Estimated by a model fitted to DFT

Formula  Space group  System  Theory  Result
α-Al2O3  -  C substituting for Al next to a Mn_Al substitution  surrogate HSE06  energy released by the reaction C_Al(+1) + Mn_Al(0) → C_Al–Mn_Al(+1) 0.85 eV
CaF2  Fm-3m  H at an interstitial site next to Ga on the Ca sublattice  ML-predicted HSE06  neutral-state association energy 4.1 eV
rutile GeO2  P42/mnm  Sc at a site normally held by Ge directly beside Co at an interstitial site  estimated HSE06  binding energy (positive if they attract) (between neutral defects) 4.04 eV
tetragonal SrTiO3  -  nearest-neighbour pair of C occupying one O site and the Sr interstitial  ML-predicted HSE06  pair binding energy (C_O(-2) + Sr_i(+2) → C_O–Sr_i(0)) 0.39 eV
ZrSiO4  I41/amd  nearest-neighbour configuration of the Ta-on-Si substitution and Ti on the Zr sublattice  surrogate HSE06  pair binding energy at total charge -2 0.48 eV
wurtzite GaN  -  complex of Mn occupying one Ga site and substitutional Te on the N site at nearest-neighbour separation  ML-HSE06  equilibrium binding energy at mid-gap 1.02 eV
zinc-blende GaP  F-43m  Ag on Ga's site next to Al on Ga's site  ML-estimated HSE06  binding energy for Ag_Ga(-1) + Al_Ga(0) → Ag_Ga–Al_Ga(-1) 0.07 eV
zinc-blende SiGe  F-43m  Cu at a site normally held by Ge paired with Sn at a site normally held by Ge at nearest-neighbour distance, an ordered alloy  estimated HSE06  pair binding energy for a Fermi level at the conduction band's bottom -0.01 eV
BN  F-43m  complex of Ge on the B site and interstitial Cu  estimated HSE06  binding energy (positive if they attract) (Ge_B(+1) + Cu_i(-1) → Ge_B–Cu_i(0)) 2.09 eV
zinc-blende GaAs  -  nearest-neighbor pair of tin on the gallium site and selenium in place of one arsenic atom  ML-predicted HSE06  binding energy (positive if they attract) (Se_As(+1) + Sn_Ga(+1) + 2 e⁻ → Se_As–Sn_Ga(0)) 0.16 eV
diamond-cubic Ge  -  complex of a Ga_Ge substitution and a K_i interstitial  estimated HSE06  defect-pair binding energy for Ga_Ge(-1) + K_i(+1) → Ga_Ge–K_i(0) 0.42 eV
C  Fd-3m  Al in place of one C atom paired with an extra, interstitial Cl atom  ML-predicted HSE06  binding energy associated with Al_C(-1) + Cl_i(0) → Al_C–Cl_i(-1) 0.79 eV